Surrogate-model predictions for materials that may not exist (not first-principles results).

* LiPr2OsO6(10-3) surface (space group P2_1/c): ML-r²SCAN (remark: 4f levels left out) ionization potential 4.70 eV
* Ra3BeO4(0001) surface (space group R-3c): ML-r²SCAN ionization potential 2.97 eV
* CdBe4Te5(213) surface (space group I-4m2): ML-r2SCAN+rVV10 ionization potential 5.49 eV
* TbBi2O4Cl(203) surface (space group P4/mmm): ML-r2SCAN+rVV10 (remark: 4f levels left out) ionization potential 5.91 eV
* SrLi2Cr2Hg2Se7(30-2) surface (space group C2): ML-r²SCAN ionization potential 5.23 eV
* Sr2ZnF6 (space group I4/mmm), (103) surface: ML-r2SCAN+rVV10 ionization potential 7.56 eV
* CsCoNpSe3(112) surface (space group Cmcm): ML-r²SCAN ionization potential 3.95 eV
* Cs2Rb4Mg6Te9(130) surface (space group Iba2): ML-r2SCAN+rVV10 ionization potential 4.17 eV